formula & space group & system & method & remark & (0/+) charge transition level above the VBM [eV] \\
\hline
olivine-type calcium thiosilicate & - & I-for-S substitution (I$_\text{S}$) & ML-HSE06 hybrid DFT & further charges may be stable & 2.9 \\
CaZn$_{3}$O$_{4}$ & Cm & Er-for-Zn substitution (Er$_\text{Zn}$) & ML-HSE06 hybrid DFT & further charges may be stable; 4f levels left out & 3.0 \\